Output of a DFT surrogate for materials that may not exist (not simulated directly)

ML-r2SCAN run on Ga1 Mn5 [C2/m] finished: formation energy = -0.09 eV/atom